Estimates for ideal, clean interfaces

| Formula | Theory | Remark | Work of separation W_sep [J/m²] |
|---|---|---|---|
| P63/mmc GaS(0001) on Pmn21 Ag3PS4(100) | estimated r²SCAN+rVV10 | - | 0.28 |
| trigonal Tm2O2S (0001) on an orthorhombic LaOS (111) substrate | estimated r²SCAN+rVV10 | - | 0.73 |
| P63/mmc V2AlC(10-10) on P-3m1 Ag2F(01-11) | estimated r²SCAN+rVV10 | - | 2.01 |
| molybdenum disilicide-structured WSi2 (101)–Ru (0001) interface | estimated r²SCAN+rVV10 | this method has passed no lab check, and failed one on pairs that react | 4.6 |
| monoclinic Hf2Te (001) on a cubic SrO (100) substrate | estimated r²SCAN+rVV10 | this method failed a lab check: work of separation | 1.01 |
| cubic RuAl (100) on a cubic NdSb (100) substrate | estimated r²SCAN+rVV10 | - | 3.41 |
| tetragonal Y2BiO2 (001) on a cubic Mo3Ga (100) substrate | estimated r²SCAN+rVV10 | - | 2.69 |
| orthorhombic K2Se3 (010) on an orthorhombic Rh2O3 (100) substrate | estimated r²SCAN+rVV10 | - | 1.53 |